Machine-learning estimates, not calculations

Calculations on Zr(0001) on PtCoO2(01−12) (delafossite structure) with ML-r²SCAN+rVV10 (remark: this method has passed no lab check, and failed one on pairs that react) yield a work of interfacial separation per unit area of 4.43 J m-2.
Calculations on the HoRh(110)/SrPd2(111) interface with ML-r²SCAN+rVV10 yield an interface separation energy of 2.14 J m-2.